compound  method  interface energy [J/m²]
TaGa–ZnSe(001) interface  ML-r2SCAN  0.97
NiAs2 on GaN(10-10)  ML-r2SCAN  1.83